# Estimates from a network trained on simulations for real and hypothetical materials (not calculations)

According to ML-r²SCAN+rVV10 with HSE06 band edges, a film of hexagonal WN(0001) on monoclinic AlNbO$_4$(001) (remark: this method failed a lab check) has an n-type Schottky barrier of 0.79 eV.
According to ML-r²SCAN+rVV10 with HSE06 band edges, a film of cubic TmMg(110) on orthorhombic InSbS$_3$(001) (remark: this method failed a lab check; 4f levels left out) has an n-type Schottky barrier of 0.31 eV.
According to ML-r²SCAN+rVV10 with HSE06 band edges, a film of cubic TiN(100) on tetragonal Sr$_4$As$_2$O(001) (remark: this method failed a lab check) has an n-type Schottky barrier of 0.27 eV.
At the ML-r²SCAN+rVV10 with HSE06 band edges level, a film of cubic Pd$_3$Sn(110) on cubic SnTe(100), lattice match 3 (remark: this method failed a lab check) shows an n-type Schottky barrier of 0.43 eV.
According to ML-r²SCAN+rVV10 with HSE06 band edges, a film of hexagonal MoP(0001) on HfO$_2$(100) [Pca2$_1$] (remark: this method failed a lab check) has an n-type Schottky barrier of 1.86 eV.
According to ML-r²SCAN+rVV10 with HSE06 band edges, Fm-3m Au(111) on Fm-3m PoO2(110) (remark: this method failed a lab check) has an n-type Schottky barrier of 0.46 eV.
At the ML-r²SCAN+rVV10 with HSE06 band edges level, a film of W(100) [Im$\bar{3}$m] on orthorhombic BaZnF$_4$(010) (remark: this method failed a lab check) shows an n-type Schottky barrier of 0.78 eV.
At the ML-r²SCAN+rVV10 with HSE06 band edges level, a film of rhombohedral Ni$_3$C(01$\bar{1}$2) on tetragonal Cu$_2$CdSnTe$_4$(001) (remark: this method failed a lab check) shows an n-type Schottky barrier of 0.22 eV.
According to ML-r²SCAN+rVV10 with HSE06 band edges, a film of cubic Au(111) on monoclinic AlGa$_3$N$_4$(010) [wurtzite (11-20)] (remark: this method failed a lab check) has an n-type Schottky barrier of 1.75 eV.
At the ML-r²SCAN+rVV10 with HSE06 band edges level, Cmcm V2B3(111) on I-42d CuInTe2(110) (remark: this method failed a lab check) shows an n-type Schottky barrier of 0.14 eV.
According to ML-r²SCAN+rVV10 with HSE06 band edges, Pmmn Cu3Sn(001) on I4/mmm Ca4P2O(001) (remark: this method failed a lab check) has an n-type Schottky barrier of 0.82 eV.
At the ML-r²SCAN+rVV10 with HSE06 band edges level, P6422 TaSi2(10-10) on P21/m HfSe3(001) (remark: this method failed a lab check) shows an n-type Schottky barrier of 0.18 eV.
According to ML-r²SCAN+rVV10 with HSE06 band edges, a film of hexagonal ScTe(10$\bar{1}$0) on cubic Mg$_2$Ge(111) (remark: this method failed a lab check) has an n-type Schottky barrier of 0.28 eV.
At the ML-r²SCAN+rVV10 with HSE06 band edges level, a film of hexagonal VB$_2$(10$\bar{1}$1) on cubic BN(110) (remark: this method failed a lab check) shows an n-type Schottky barrier of 2.91 eV.
According to ML-r²SCAN+rVV10 with HSE06 band edges, P63/mmc Co(0001) on R-3c CaCO3(10-14) (remark: this method failed a lab check) has an n-type Schottky barrier of 3.33 eV.
At the ML-r²SCAN+rVV10 with HSE06 band edges level, a film of cubic TiIr$_3$(100) on tetragonal PrOBr(001), lattice match 2 (remark: this method failed a lab check; 4f levels left out) shows an n-type Schottky barrier of 1.82 eV.
At the ML-r²SCAN+rVV10 with HSE06 band edges level, a film of cubic Co$_2$FeAl(100) on HfO$_2$(210) [Pca2$_1$], lattice match 2 (remark: this method failed a lab check) shows an n-type Schottky barrier of 2.14 eV.
According to ML-r²SCAN+rVV10 with HSE06 band edges, a film of cubic ThTe(110) on cubic In$_2$O$_3$(110) (remark: this method failed a lab check) has an n-type Schottky barrier of -0.61 eV.
At the ML-r²SCAN+rVV10 with HSE06 band edges level, a film of cubic ZrRu(100) on cubic AlAs(100) (remark: this method failed a lab check) shows an n-type Schottky barrier of 1.00 eV.
At the ML-r²SCAN+rVV10 with HSE06 band edges level, Pmmn CuTe(001) on P2/c InNbO4(110), fit 2 (remark: this method failed a lab check) shows an n-type Schottky barrier of 2.00 eV.
At the ML-r²SCAN+rVV10 with HSE06 band edges level, a film of tetragonal ZrS(001) on cubic ZnS(100) (remark: this method failed a lab check) shows an n-type Schottky barrier of 1.14 eV.
At the ML-r²SCAN+rVV10 with HSE06 band edges level, the rhombohedral MoB2(01-12)/rhombohedral LiCoO2(10-14) contact (remark: this method failed a lab check) shows an n-type Schottky barrier of 1.65 eV.
According to ML-r²SCAN+rVV10 with HSE06 band edges, a film of tetragonal NbP(101) on hexagonal ZnO(11$\bar{2}$0) (remark: this method failed a lab check) has an n-type Schottky barrier of -0.02 eV.
According to ML-r²SCAN+rVV10 with HSE06 band edges, a film of cubic Co$_2$MnSi(110) on tetragonal Ba$_2$OTe(001) (remark: this method failed a lab check) has an n-type Schottky barrier of 0.39 eV.
At the ML-r²SCAN+rVV10 with HSE06 band edges level, Immm Nb3B4(001) on Fm-3m RbCl(110), fit 4 (remark: this method failed a lab check) shows an n-type Schottky barrier of 0.86 eV.
At the ML-r²SCAN+rVV10 with HSE06 band edges level, a film of cubic Co$_2$FeSi(110) on cubic Y$_3$Al$_5$O$_{12}$(100) (remark: this method failed a lab check) shows an n-type Schottky barrier of 2.37 eV.
At the ML-r²SCAN+rVV10 with HSE06 band edges level, a film of orthorhombic Ti$_6$Ge$_5$(110) on monoclinic As$_2$Se$_3$(010) (remark: this method failed a lab check) shows an n-type Schottky barrier of 1.20 eV.
According to ML-r²SCAN+rVV10 with HSE06 band edges, a film of cubic Mo(110) on cubic CsPbF$_3$(100) (remark: this method failed a lab check) has an n-type Schottky barrier of 1.62 eV.
At the ML-r²SCAN+rVV10 with HSE06 band edges level, a film of orthorhombic Ag$_3$Sn(100) on cubic SrN$_2$O$_6$(110) (remark: this method failed a lab check) shows an n-type Schottky barrier of 0.93 eV.
According to ML-r²SCAN+rVV10 with HSE06 band edges, Pnma MoGe2(001) on P42/nmc ZrO2(100) (remark: this method failed a lab check) has an n-type Schottky barrier of 1.54 eV.
At the ML-r²SCAN+rVV10 with HSE06 band edges level, a film of cubic YZn(100) on cubic LaAlO$_3$(110) (remark: this method failed a lab check) shows an n-type Schottky barrier of 0.45 eV.
At the ML-r²SCAN+rVV10 with HSE06 band edges level, a film of cubic NiAl(110) on cubic SiGe(110) (remark: this method failed a lab check) shows an n-type Schottky barrier of 0.60 eV.